{"compound": "InAgSeS", "space_group": "Cc, No. 9", "method": "ML-r²SCAN", "electronic permittivity": 7.47}
{"compound": "Ti2Y10Ba5B6O33", "space_group": "P6_422, No. 181", "method": "ML-r²SCAN", "electronic permittivity": 3.69}
{"compound": "AsP2O8", "space_group": "P-4n2, No. 118", "method": "ML-r²SCAN", "electronic permittivity": 3.02}
{"compound": "BaLiAgS2", "space_group": "Pbcn", "method": "ML-r²SCAN", "electronic permittivity by r2SCAN": 5.37}